Neural-network predictions for real and hypothetical materials (not simulated directly):

ZrSiS/ML MoSSe (S side down) contact; ML-r2SCAN+rVV10; unrelaxed work of separation: 0.31 J/m²
Pb2SbF7 [Fmm2]; ML-r2SCAN; hole mass: 3.3 m_e